{"compound": "Ta2V3Mo4", "space_group": "No. 12", "method": "ML-r2SCAN", "resistivity ρ at 300 K [μΩ cm]": 15.5}
{"compound": "1L-HfSe2 on a Cd(10-10) electrode", "method": "ML-r2SCAN+rVV10 with HSE06 band edges", "remark": "this method failed a lab check", "n-type barrier height [eV]": 0.20}